Estimated by a model fitted to DFT

rock-salt MgO, Co_i(+2); ML-r2SCAN; hopping barrier for long-range diffusion: 0.57 eV
wurtzite BeO, complex of carbon at an oxygen site and a hydrogen interstitial; surrogate HSE06 (remark: shallow levels aren't counted); transition level above valence band (0/-1): 3.39 eV
CaF2 [Fm-3m], Re_Ca substitutional defect in the first coordination shell of one Na atom in an interstitial position; ML-estimated HSE06; fixed-charge binding energy (q = 0): 1.07 eV
wurtzite GaN, complex of a lithium atom occupying a gallium site and a Sn_Ga substitution; estimated HSE06; pair binding energy (Li_Ga(-2) + Sn_Ga(+1) → Li_Ga–Sn_Ga(-1)): 1.01 eV
Ge [Fd-3m], rhenium migration by the vacancy mechanism, diamond-cubic, on Ge's site, paired with a vacancy of Ge, charge +1; estimated r2SCAN; migration enthalpy: 1.86 eV
wurtzite AlN, Te on N's site next to Zr on Al's site; estimated HSE06 (remark: shallow levels aren't counted); +3/+2 level relative to the VBM: 0.26 eV
rutile SnO2 [P42/mnm], complex of Ga at a Sn site and a Co interstitial; ML-estimated HSE06 (remark: shallow levels aren't counted); ε(+1/0) − E_V: 2.65 eV
wurtzite ZnO [P63mc], Cl on O's site next to Mo on Zn's site; ML-estimated HSE06 (remark: shallow levels aren't counted); transition level below conduction band (+3/+2): 1.29 eV
bulk hexagonal BN, nearest-neighbor pair of a Sr atom occupying a B site and B on the N site; estimated HSE06; reaction energy gain for B_N(-1) + Sr_B(-1) → B_N–Sr_B(-2): -0.07 eV
4H-SiC [P63mc], interstitial C next to interstitial Co; estimated HSE06; charge-neutral pair binding energy: 2.3 eV
alpha-Al2O3 [R-3c], interstitial F next to interstitial Li; surrogate HSE06 (remark: shallow levels aren't counted); +1/0 charge-state transition energy above the VBM: 1.35 eV
α-quartz SiO2 [P3221], substitutional Cu on the Si site immediately neighbouring the Cd-on-Si substitution; ML-predicted HSE06 (remark: shallow levels aren't counted); ε(+1/0) above the valence band maximum: 0.56 eV
zinc-blende CdTe [F-43m], complex of Br at a site normally held by Te and Cl substituting for Te at nearest-neighbour separation; ML-HSE06 (remark: shallow levels aren't counted); thermodynamic +2/0 level above the valence band: 1.41 eV
ZrSiO4, Ta on interstitial sites in charge state +1, zircon-type; ML-r2SCAN; rate-limiting migration barrier: 0.66 eV
crystalline InGaZnO4, with Ga and Zn ordered in rows, complex of Cd replacing a Ga atom and Lu replacing a Zn atom; ML-predicted HSE06; reaction energy gain for Cd_Ga(-1) + Lu_Zn(+1) → Cd_Ga–Lu_Zn(0): 0.44 eV
β-Ga2O3, Te atom occupying an O site beside N replacing an O atom; ML-estimated HSE06 (remark: shallow levels aren't counted); +1/-1 ionization level above the VBM: 2.61 eV